## Pt2Tl3 in No. 12
ML-r²SCAN results
imaginary part of the interband dielectric function at 1 eV: 36.7

## Ga2Pt3Rh10Au9 in No. 156
ML-r²SCAN results
imaginary part of the interband dielectric function at 1 eV: 55.8

## Sr2MgZnAs4 in No. 119
ML-r2SCAN+rVV10 results
imaginary part of the interband dielectric function at 1 eV: 3.67

## La16ScGa3As4O8 in P21/m
ML-r2SCAN+rVV10 results
imaginary part of the interband dielectric function at 1 eV: 15.6

## Cr3Se3S in No. 176
ML-r²SCAN results
imaginary part of the interband dielectric function at 1 eV: 12.0

## Y2Cr2Ga9Ni in No. 164
ML-r²SCAN results
imaginary part of the interband dielectric function at 1 eV: 37.6

## BaAg3Sn in No. 107
ML-r²SCAN results
imaginary part of the interband dielectric function at 1 eV: 23.9

## DyFe2Ga in Pnma
ML-r²SCAN results
imaginary part of the interband dielectric function at 1 eV: 36.0

## La3Be2Cu3NiSb6Pd3 in No. 139
ML-r²SCAN results
imaginary part of the interband dielectric function at 1 eV: 25.1

## BaMg13 in No. 226
ML-r²SCAN results
imaginary part of the interband dielectric function at 1 eV: 74

## Y9Ru2Pt3O6 in Pm
ML-r²SCAN results
imaginary part of the interband dielectric function at 1 eV: 13.6

## Ca2Cu3AgGe4 in P-4m2
ML-r²SCAN results
imaginary part of the interband dielectric function at 1 eV: 27.8